Machine-learning estimates for real and hypothetical materials

Within ML-r²SCAN, C9H11BrO3S in P21/m is found to have a r2SCAN gap without the coupling of 4.1 eV.

Within ML-r2SCAN+rVV10, C12H14TlO7As2 in #15 is found to have a predicted least direct gap slope with log volume of 1.6 eV.

Zr4TiCo3 in I4/m was studied in ML-r²SCAN, where its elastic constant (C66) equals 40 GPa.

Ca2Pd6Rh in #164 was studied in ML-r²SCAN, where its reflectance (633 nm) equals 62 %.

LiRu in #164 was studied in ML-r²SCAN, where its interband ε2 (1 eV) equals 20.

Within ML-r2SCAN+rVV10, CsLuSnS4 in #4 is found to have a cohesive energy of 4.5 eV/atom.

Within ML-r²SCAN, Y4CoRh in #15 is found to have a magnetisation of 0.02 T.

ScTaGaTe4Ir2 in #129 was studied in ML-r2SCAN+rVV10, where its interband ε2 (0.75 eV) equals 7.

Ba2Ca4Sm3Tl3Co6O21 in #123 was studied in ML-r2SCAN shifted to the HSE06 gap, where its refractive index at 589 nm (across c) equals 2.4.

CaAgZn5 in #62 was studied in ML-r²SCAN, where its states at the Fermi level equals 0.30 per eV per atom.

FrRbLi2Hf2O6 in #2 was studied in ML-r2SCAN with spin–orbit coupling, where its conduction spin splitting equals 0 meV.

Within ML-r²SCAN, RaPdIrO6 in #149 is found to have a transverse sound speed of 2.2 km/s.